According to ML-r2SCAN+rVV10, SrAgCuGeS₄ in I4̄, tetragonal has an electron effective mass m* of 0.28 m_e. At the ML-r2SCAN+U level, MgNiZrO4 in P2 shows an electron effective mass m* of 5.1 m_e. At the ML-r2SCAN+rVV10 level, C₁₇H₁₅ClO₃S in P1, triclinic shows an electron effective mass m* of 8.0 m_e. At the ML-r2SCAN+rVV10 level, the cesium potassium iodide CsK₂I₃ in P3̄m1, trigonal shows an electron effective mass m* of 0.36 m_e.